Machine-learning estimates (not calculations).

Calculations on Cu2BaO4 in No. 227 with ML-r²SCAN+U yield an energy of the lowest non-ferromagnetic order relative to the ferromagnetic state of 4 meV per magnetic atom.

With ML-r2SCAN, we obtain for BaAg4Al in No. 187 a minimum principal-axis bare plasma energy ħω_p,min of 4.29 eV.